Estimates for ideal, clean interfaces

| compound | functional | work of separation W_sep [J/m^2] |
|---|---|---|
| P21/c MoO2(100) on P63/mmc La(0001) | estimated r²SCAN+rVV10 | 2.6 |